Rough figures, taken from calculations and perturbed at random

Within approximate r2SCAN, the Si interstitial in the +2 charge state in BN (zinc-blende) is found to have a migration barrier (in all three dimensions) of 4.63 eV.

Within approximate r2SCAN, interstitially diffusing In [+3] in rutile SnO2 is found to have a long-range migration barrier (along [0 0 1]) of 0.15 eV.